Surrogate-model predictions

Task: estimate the ML-r2SCAN+rVV10 result for TaN (10-10) [P-6m2] on top of MnPd (110).
Answer: W_sep 2.4 J/m2

Q: What does ML-r2SCAN+rVV10 give for Fd-3m YNi2(100) on P63/mmc K3Sb(0001) (remark: this method failed a lab check: work of separation)?
A: The W_sep is 0.9 J/m2.

Q: What does ML-r2SCAN+rVV10 give for Pm-3m YMg(100) on Pnma Cr3C2(001)?
A: The W_sep is 3.1 J/m2.

Q: What does ML-r2SCAN+rVV10 give for Pm-3m NbO(100) on Fm-3m Fe3Al(111)?
A: The W_sep is 3.8 J/m2.

Task: estimate the ML-r2SCAN+rVV10 result for a Nb (110)/Ti5Si3 (10−10) (Mn5Si3 type) stack (remark: this method has passed no lab check, and failed one on pairs that react).
Answer: W_sep 4.1 J/m2

Q: What does ML-r2SCAN+rVV10 give for P4/mmm PdHg(111) on Cmcm YGe3(010)?
A: The W_sep is 3 J/m2.

Q: What does ML-r2SCAN+rVV10 give for Cmcm TaB(010) on Cmce CoGe2(110)?
A: The W_sep is 4.8 J/m2.

Task: estimate the ML-r2SCAN+rVV10 result for NiSi2 (110) on top of HfSe3 (10-1) (remark: this method failed a lab check: work of separation).
Answer: W_sep 0.7 J/m2

Task: estimate the ML-r2SCAN+rVV10 result for In (110) on top of AuZn (110).
Answer: W_sep 1.5 J/m2

Q: What does ML-r2SCAN+rVV10 give for Au (110) on top of Cr3C2 (001)?
A: The W_sep is 3.2 J/m2.

Q: What does ML-r2SCAN+rVV10 give for CuInSe2 (110) on top of Cu3NbSe4 (110)?
A: The W_sep is 0.7 J/m2.

Q: What does ML-r2SCAN+rVV10 give for LuPd (100) on top of K2Te (110) (remark: this method failed a lab check: work of separation)?
A: The W_sep is 0.8 J/m2.

Task: estimate the ML-r2SCAN+rVV10 result for Sr3SnO (100) on top of LaCu2 (0001).
Answer: W_sep 1.8 J/m2

Q: What does ML-r2SCAN+rVV10 give for Nb2C (100) on top of Ru (0001)?
A: The W_sep is 3.9 J/m2.

Q: What does ML-r2SCAN+rVV10 give for Cu3Al (001) on top of SiO2 (100) [P41212] (remark: this method failed a lab check: work of separation)?
A: The W_sep is 2.2 J/m2.

Q: What does ML-r2SCAN+rVV10 give for MgB2 (0001) on top of Co2FeAl (111)?
A: The W_sep is 4.6 J/m2.